Estimates, from a fitted model

ML-estimated coefficient of linear thermal expansion [10⁻⁶ K⁻¹]
SrNdZnO4 [I4/mmm] is 12.7
Hf2BiB is 7.7
La3Ge2 is 12.6
Pb0.96Co0.04O is 17.6
ZnSbAg is 20.3
Ni0.25Zn0.75O is 12.2
AlSi2Ta6 is 7.4
LaAl0.2348B5.6352 is 6.2
Na0.94Ti0.76Ni0.24O2 is 14.5
Cu3Ge5P6 is 9.3
NaHf2BiO6 is 8.0
Er2Zr3Ag2Sn5 is 12.3
CHf2N is 6.7
RbTi2ErO6 is 9.7
Fe0.4Rh1.6 is 9.2
LiAsP2O5 is 17.8